Output of a DFT surrogate for possibly hypothetical materials:

[ML-r2SCAN with HSE06's shift] glassy lanthanum aluminum bismuth oxide (Al/(La+Al+Bi) = 0.31, Bi/(La+Al+Bi) = 0.05) (remark: a learned potential made the glass; this method failed a lab check): predicted Tauc gap = 4.51 eV
[ML-r2SCAN with HSE06's shift] glassy Ge–Se–S (22 at.% Ge, 49 at.% Se and 29 at.% S) (remark: a learned potential made the glass; this method failed a lab check): predicted Tauc gap = 1.97 eV
[ML-r2SCAN with HSE06's shift] amorphous W56Ta44 oxide (remark: a learned potential made the glass; this method failed a lab check): predicted Tauc gap = 4.07 eV
[ML-r2SCAN with HSE06's shift] glassy Hf-Mg-La-O-N (cation ratio Hf:Mg:La = 90:8:2, N/(N+O) = 0.24) (remark: a learned potential made the glass; this method failed a lab check): predicted Tauc gap = 3.85 eV